Estimates for ideal, clean interfaces

Within surrogate r2SCAN+rVV10, R-3m Pt3Te4(0001) on I4/m Nb5Se4(100) is found to have a work of separation of 0.3 J/m².
Within surrogate r2SCAN+rVV10, P63/mmc Hf(10-10) on P4/mmm FePt(001) is found to have a work of separation of 5.4 J/m².